Crystal; Symmetry; Theory; A^U
potassium silicide; P-43n, No. 218; ML-r2SCAN; 0.116
Sr12VAgRu3Au6; Pbam, No. 55; ML-r2SCAN; 0.177
La4GaCo3Ag4Rh12; Cm, No. 8; ML-r2SCAN; 0.48
CaYMg2; P4/mmm; ML-r2SCAN; 2.9
Y4PdSb2Se; P2/m; ML-r²SCAN+rVV10; 0.95
CsAg(NO2)2; Fdd2, No. 43; ML-r2SCAN; 1.45
Y5Pb3Sb; P-1, No. 2; ML-r2SCAN; 0.37
YAgZn11; C2/m, No. 12; ML-r2SCAN; 0.30
Al3In; Pm-3m, No. 221; ML-r2SCAN; 0.246
Ti5Sn; Cmmm, No. 65; ML-r2SCAN; 1.35
Ga9Ge6As4Ir7Rh3; P6_3mc, No. 186; ML-r2SCAN; 0.109
TaTiW; I4mm, No. 107; ML-r2SCAN; 0.171
YTa5Ti2P4Ru6; P-3m1, No. 164; ML-r2SCAN; 0.158
beryllium silicon nitride; Pna2_1, No. 33; ML-r2SCAN; 0.109
BaRh3Ga2; P6/mmm, No. 191; ML-r2SCAN; 0.083
VRhPt4; Cmc2_1, No. 36; ML-r2SCAN; 0.283
Rb6Co5Ni; Cmmm, No. 65; ML-r2SCAN; 1.76
Gd4Hf6In3Cu3Os2; R-3m, No. 166; ML-r2SCAN; 0.173
In2SnTe; P-4m2, No. 115; ML-r²SCAN+rVV10; 0.78
BaZnAu3; I4mm; ML-r2SCAN; 2.01
HfSc2Ti3Sb2; I-4, No. 82; ML-r2SCAN; 0.60
Au6SnZn; P4/mmm, No. 123; ML-r2SCAN; 1.95
Mg3Pd; Fm-3m, No. 225; ML-r2SCAN; 4.6
Zr3As2Te; P6_3/mmc, No. 194; ML-r2SCAN; 0.48